ML estimates for known or invented materials (not calculations).

ML-r2SCAN run on Li2LaNpO2Te2 (P4mm) finished: distance to the next conduction band of its spin = 0.04 eV
ML-r2SCAN run on tetragonal Ag2Ni2PaY3 (No. 87) finished: mean phonon frequency = 110 cm-1
ML-r2SCAN run on trigonal Fe3In3Sc7C4 (No. 164) finished: longitudinal sound speed = 6.02 km/s
ML-r2SCAN run on hexagonal AlRh2La (No. 180) finished: interband ε2 (0.75 eV) = 42.2